Estimates, from a fitted model

For each compound: ML-estimated band gap [eV]; ML-estimated volume per atom [Å^3]; ML-estimated thermal conductivity κ [W/(m K)]
Ag2AsP2 is 0.79 19.50 1.06
In0.04Sn0.96Se2 is 1.14 25.9 4.06
Mn0.94Cd0.06O is 3.57 11.30 5.1
InTe3Ga is 1.06 33.1 0.93
K2Hg3Si2S8 is 2.87 25.1 0.60
Ba2SrP1.4As0.6O8 is 5.85 14.61 1.73
MnCaNa3N3 is 1.02 14.97 3.55
MgCaAs2O7 is 5.38 12.42 3.42
aluminum vanadate is 3.34 11.49 4.45
Er2SiTe5 is 0.82 30.0 0.87
Lu0.79Tm0.21VO4 is 3.68 12.91 6.3
Hf0.03Sn0.97Se2 is 1.14 25.9 4.48
NbSr4CO8 is 3.98 14.62 1.22
In1.63Ga0.37HgSe4 is 1.50 27.5 1.01
P0.01Ge0.99 [Fd-3m, #227] is 0.72 22.9 19.1
BeV1.4P0.6O6 is 2.89 12.96 3.81
AlP0.96As0.04O4 is 8.04 13.01 3.72
Si0.98Zn0.02Sn is 0.88 26.7 19.3
GdZnAg0.8As2Au0.2 is 0.49 21.1 1.35
ErGa3B4O12 is 6.06 9.47 4.91
Na3SeBr is 3.23 26.3 1.77
Ba2Gd0.94Sm0.06TaO6 is 4.63 15.37 2.52
Ga2SiGeS6 is 2.83 22.1 1.63
TmBa0.75Ca2.25P3 is 1.13 25.5 1.39
Sr0.9Na2Eu0.1GeS4 is 2.90 23.2 1.33
O0.995Se0.005 is 3.65 14.14 2.45
V5NdO14 is 2.31 13.64 1.93
AlInTl2Te4 is 1.05 31.6 0.428
In0.41Ga0.59P is 2.03 22.3 16.0
Li1.4Cu0.6SnSe3 is 1.23 24.0 1.49
As2.94Cd2SbSi0.06Sn2 is 0.22 29.0 2.16
CsAg2.94K0.06S2 is 1.32 24.5 0.291